ML-r2SCAN predicts that amorphous silicon lanthanum oxynitride (La/(Si+La) = 0.07, N/(N+O) = 0.77) (remark: a learned potential made the glass) has a static dielectric constant of 9.
ML-r2SCAN predicts that amorphous In65Zn14B12As9 oxide (remark: a learned potential made the glass) has a static dielectric constant of 14.
ML-r2SCAN predicts that a-In0.32Ga0.27Sn0.22Al0.19O1.61 (remark: a learned potential made the glass) has a static dielectric constant of 13.
ML-r2SCAN predicts that a-Ge0.1As0.29Sb0.1Se0.51 (remark: a learned potential made the glass) has a static dielectric constant of 13.
ML-r2SCAN gives amorphous Si49Al27B24 oxynitride with 43% N (remark: a learned potential made the glass) a static dielectric constant of 6.5.
ML-r2SCAN predicts that a-Hf0.46Ba0.35Lu0.19O1.555 (remark: a learned potential made the glass) has a static dielectric constant of 15.
ML-r2SCAN predicts that a-Hf0.52Pb0.3Ta0.18O1.79 (remark: a learned potential made the glass) has a static dielectric constant of 21.
ML-r2SCAN predicts that a-Ge0.42Se0.47S0.11 (remark: a learned potential made the glass) has a static dielectric constant of 14.